Learned estimates of DFT results for possibly hypothetical materials (not simulated directly):

| compound | symmetry | functional | cohesive energy [eV/atom] |
|---|---|---|---|
| KCaY5Ni6C12 | P-4m2, tetragonal | ML-r²SCAN | 6.00 |
| Ca3Mg2Mn | Cmmm, orthorhombic | ML-r²SCAN | 2.15 |
| YCuW2O8 | P1, triclinic | ML-r2SCAN+rVV10 | 6.47 |
| LaNiGaGe2 | I-4m2, tetragonal | ML-r²SCAN | 4.42 |
| Ca2EuCo6As6 | Pm, monoclinic | ML-r²SCAN | 4.07 |
| Ba2Cu6Sb5 | I4/mmm, tetragonal | ML-r²SCAN | 3.46 |
| TaGa2Mo3AsPd8 | P-62m, hexagonal | ML-r2SCAN+rVV10 | 5.03 |
| Cu3Sb4Rh9 | P-4m2, tetragonal | ML-r²SCAN | 4.69 |
| CuWO4 | P21/c | ML-r²SCAN | 5.61 |
| RuPd2 | Pnma | ML-r²SCAN | 4.69 |
| Ni72Si23As | P1, triclinic | ML-r²SCAN | 5.05 |
| CoAsS | Cmcm | ML-r²SCAN | 3.90 |
| Co4Pt | Pmc2_1, orthorhombic | ML-r²SCAN | 4.94 |
| SrCaSb2O2 | C2, monoclinic | ML-r²SCAN | 4.52 |
| Rb4I3Br | Cmmm, orthorhombic | ML-r2SCAN+rVV10 | 2.91 |
| Na2Cd11 | Pm-3, cubic | ML-r²SCAN | 1.67 |
| Cu2ZnSnTe2S2 | C2, monoclinic | ML-r2SCAN+rVV10 | 3.43 |
| Ti2CrB6 | P6/mmm | ML-r²SCAN | 6.38 |
| BiTi2O5 | Pc, monoclinic | ML-r2SCAN+rVV10 | 6.14 |
| Ca2MnGa3 | P6/mmm | ML-r²SCAN | 3.09 |
| RbTeF5 | C2, monoclinic | ML-r2SCAN+rVV10 | 3.66 |
| VNi12AuIn2 | I4/mmm, tetragonal | ML-r²SCAN | 4.36 |
| RbTi6Dy4O4 | P21/m | ML-r²SCAN | 5.54 |
| BaZrWN4 | P21/m | ML-r²SCAN | 6.15 |